Machine-learning estimates, not calculations

Task: estimate the ML-r2SCAN+rVV10 result for cubic LuRh2 (110) deposited on face-centered cubic Pt (111).
Answer: ideal work of separation (W_sep) 4.4 J m-2

Task: estimate the ML-r2SCAN+rVV10 result for P42/mnm IrO2(100) on Im-3m Fe(100).
Answer: ideal work of separation (W_sep) 3.65 J m-2

Task: estimate the ML-r2SCAN+rVV10 result for MgCu2-type HfMo2 (100) deposited on orthorhombic PtSi (100).
Answer: ideal work of separation (W_sep) 4.85 J m-2

Task: estimate the ML-r2SCAN+rVV10 result for hexagonal Ta3AlC2 (0001) deposited on hexagonal K3Bi (0001) (remark: this method failed a lab check: work of separation).
Answer: ideal work of separation (W_sep) 0.89 J m-2